Surrogate-model predictions (not calculations).

ML-r²SCAN+rVV10 run on Nb2B3S (space group P-3m1), B and S on each other's sites, charge: 0 finished: energy to exchange two nearby atoms = 3.17 eV
ML-r²SCAN with HSE06 band edges run on CdZnGe2P4 (space group #82), chromium-on-phosphorus substitution, under the most favorable growth conditions for the defect (remark: further charges may be stable) finished: formation energy with Fermi level in mid gap = 1.97 eV
ML-r²SCAN+rVV10 run on melt-quenched amorphous Te-Se-As (32 at.% Se and 23 at.% As, balance Te) (remark: a learned potential made the glass) finished: Young's modulus = 16.9 GPa
ML-PBEsol run on Sr4(BO3)2(O2) (space group #2) finished: formation energy = -2.64 eV per atom
ML-r2SCAN run on RbK2GdV2O8 (space group #164) finished: electronic permittivity = 3.17
ML-r²SCAN+rVV10 run on HfH2(101) (I4/mmm) on an YGe(001) (Cmcm) substrate (remark: this method failed a lab check) finished: work of separation = 1.80 J/m²
ML-r2SCAN run on a-Co-Hf-Sc-Ta (18 at.% Hf, 11 at.% Sc and 8 at.% Ta, balance Co) (remark: a learned potential made the glass; the modulus is about 15% above a fully relaxed glass's) finished: Young's modulus = 120 GPa
ML-r²SCAN+rVV10 with HSE06 band edges run on R3m NiS(10-11) on Fm-3m RbH(100) (remark: this method failed a lab check) finished: electron barrier = 2.81 eV